Surrogate-model predictions

When C2/m Nb2Se(001) on P63mc CdS(11-20) is calculated with estimated r²SCAN+rVV10 (remark: this method failed a lab check: work of separation), the ideal work of separation is 0.6 J/m^2. When a Ca₄Bi₂O(001)/BP(110) stack is calculated with estimated r²SCAN+rVV10, the ideal work of separation is 0.9 J/m^2. We ran estimated r²SCAN+rVV10 on Pt₃Sn(111) deposited on W₅Si₃(101) (remark: this method has passed no lab check, and failed one on pairs that react) and found that its ideal work of separation is 3.7 J/m^2. When La(111) deposited on Ti-terminated Ti₂AlC(0001) is calculated with estimated r²SCAN+rVV10 (remark: this method has passed no lab check, and failed one on pairs that react), the ideal work of separation is 2.8 J/m^2. When P21/m ZrTe3(001) on Fm-3m YH2(111) is calculated with estimated r²SCAN+rVV10, the ideal work of separation is 1.2 J/m^2. We ran estimated r²SCAN+rVV10 on a TbHg(110)/TaMoN(001) stack and found that its ideal work of separation is 2 J/m^2. We ran estimated r²SCAN+rVV10 on a MgAg(100)/Pt₃Si(111̄) stack and found that its ideal work of separation is 3 J/m^2. When an YCu₅(101̄0)/PdHg(101) stack is calculated with estimated r²SCAN+rVV10, the ideal work of separation is 2.6 J/m^2.